# Values estimated by a neural network for real and hypothetical materials (not calculations)

Formula	Symmetry	Case	Theory	Remark	Result
Nb₃NiAl₂P	Fd3̄m, No. 227	-	ML-DFT-r2SCAN	-	shear modulus μ 121 GPa
Cs₁₆Cd₄Sb₇As	I4/mmm, No. 139	-	ML-DFT-r2SCAN	without LO-TO splitting	maximum zone-center phonon frequency (no LO-TO splitting) 204 cm-1
Ru3Al2B2	Cmmm	neutral Al vacancy, Al-rich	ML-DFT-r2SCAN	-	formation energy E_f 2.1 eV
HgS/Cd0.6875Mg0.3125Se on ZnSe(001)	-	-	ML-HSE06 + SOC	this method failed a lab check	ΔEv (first layer relative to the second layer) 0.2 eV